Estimates, from a fitted model

Table. ML-estimated CTE [10⁻⁶ K⁻¹].
NdLiO₂ 15
Pb₄Fe₃BrO₈ 11
Ho3V3Si2O16 5.3
Al₁.₀₂₅₆Si₀.₀₁₀₄Ni₀.₉₁₆Pt₀.₀₄₆ 14
Ir₀.₆Re₀.₄ 5.6
NdHo2Se 12
GeIn6Te10 13
Sr₂C 14
PrPRu2C 9
LaCr₀.₈Mg₀.₂O₃ 9
Er₂Nd₆Te₃Se₉ 12
Ta₃P₂ 7.5
Immm SrEu2NiO5 11
TaZrHfYO₈ 7.6
ErSr₄B₃O₁₀ 10
IrV₃O₉ 7.5